Estimated by a model fitted to DFT

crystal; method; remark; work of separation per unit area [J m-2]
TbAs(100) on top of SrHfO3(101); ML-predicted r2SCAN+rVV10; this method failed a lab check: work of separation; 1.66
LaBi(100) on top of Co2MnSi(111); ML-predicted r2SCAN+rVV10; -; 2.32
YCu5(10-10) on top of AlGaN2(100) [wurtzite (11-20)]; ML-predicted r2SCAN+rVV10; this method failed a lab check: work of separation; 2.32
Pd2Si(0001) on top of TaO2(100); ML-predicted r2SCAN+rVV10; -; 1.32